# Machine-learning estimates for materials that may not exist

NaLiAlF5 (Cmcm) / ML-r2SCAN meta-GGA / vibrational free energy at 1000 K -225 meV atom⁻¹
MgSi2O5 (P-1) / ML-r2SCAN meta-GGA / vibrational free energy at 1000 K -105 meV atom⁻¹